{"formula": "protactinium(V) chloride", "sg": "#15", "xc": "ML-hybrid DFT (HSE06)", "high-frequency relative permittivity": 3.19}
{"formula": "ScLiSe2", "sg": "#227", "xc": "ML-DFT (r2SCAN)", "r2SCAN-calculated ε_inf": 7.09}
{"formula": "BaPt(SO4)2", "sg": "#12", "xc": "ML-DFT (r2SCAN)", "high-frequency relative permittivity": 2.81}
{"formula": "HfGeN4", "sg": "#13", "xc": "ML-r2SCAN+U and HSE06", "high-frequency relative permittivity": 6.86}
{"formula": "LaYCu2O2S2", "sg": "#99", "xc": "ML-DFT (r2SCAN)", "high-frequency relative permittivity": 6.68}
{"formula": "Ag2BiSbTe4", "sg": "#11", "xc": "ML-DFT (r2SCAN)", "high-frequency relative permittivity": 26.5}
{"formula": "ScAsO3", "sg": "#164", "xc": "ML-DFT (r2SCAN)", "r2SCAN-calculated ε_inf": 3.81}
{"formula": "Sr2VO3(AsO4)", "sg": "Cm", "xc": "ML-hybrid DFT (HSE06)", "high-frequency relative permittivity": 2.89}
{"formula": "SmAcBe2O5", "sg": "#5", "xc": "ML-DFT (r2SCAN)", "high-frequency relative permittivity": 4.08}
{"formula": "Li8TaO6", "sg": "#2", "xc": "ML-hybrid DFT (HSE06)", "high-frequency relative permittivity": 3.32}
{"formula": "SnPbF6", "sg": "#15", "xc": "ML-DFT (r2SCAN)", "high-frequency relative permittivity": 2.71}
{"formula": "lithium tetrahydridoberyllate", "sg": "#14", "xc": "ML-hybrid DFT (HSE06)", "high-frequency relative permittivity": 3.07}
{"formula": "CaMg2GePt2O9", "sg": "#63", "xc": "ML-PBE0", "high-frequency relative permittivity": 4.49}
{"formula": "NiFeCoO4", "sg": "P1", "xc": "ML-hybrid DFT (HSE06)", "high-frequency relative permittivity": 5.79}
{"formula": "Cd2GaAg2BS6", "sg": "#15", "xc": "ML-DFT (r2SCAN)", "high-frequency relative permittivity": 6.04}
{"formula": "Al2SiN3", "sg": "#58", "xc": "ML-DFT (r2SCAN)", "r2SCAN-calculated ε_inf": 4.54}